Surrogate-model predictions

beta-Si3N4 [P63/m], Fe_Si-Ba_Si complex; estimated HSE06 hybrid DFT; binding energy (positive if they attract) (Ba_Si(0) + Fe_Si(0) → Ba_Si–Fe_Si(0)): 1.21 eV